Surrogate-model predictions (not simulated directly)

When SrCaSn10 [Pmm2] is calculated with ML-r2SCAN meta-GGA, the interband ε2 (1.25 eV) is 50.4.
We ran ML-r2SCAN meta-GGA on rhombohedral SrPtInSn [R3m] and found that its interband ε2 (1.25 eV) is 20.3.
We ran ML-r2SCAN meta-GGA on hexagonal La₃Pd₄ [P6̄m2] and found that its interband ε2 (1.25 eV) is 23.0.
When orthorhombic AuSb₃ [Cmmm] is calculated with ML-r2SCAN meta-GGA, the interband ε2 (1.25 eV) is 41.9.
We ran ML-r2SCAN meta-GGA on tetragonal HfZr₂FeCu₂ [P4mm] and found that its interband ε2 (1.25 eV) is 27.1.
We ran ML-r2SCAN meta-GGA on triclinic CaSc₃B₂PN [P1] and found that its interband ε2 (1.25 eV) is 12.7.
When orthorhombic CaSrNiPd [Amm2] is calculated with ML-r2SCAN meta-GGA, the interband ε2 (1.25 eV) is 20.9.
We ran ML-r2SCAN meta-GGA on rhombohedral BaAl₄Pd₆O [R3c] and found that its interband ε2 (1.25 eV) is 24.2.